Estimates for ideal, clean interfaces

Compound	Functional	Remark	Work of separation [J/m²]
CdI2-type PdTe2(0001)/cubic V3Sb(111)	ML-r2SCAN+rVV10	-	2.91
tetragonal Co2B(211)/hexagonal GaS(0001)	ML-r2SCAN+rVV10	this method failed a lab check: work of separation	0.49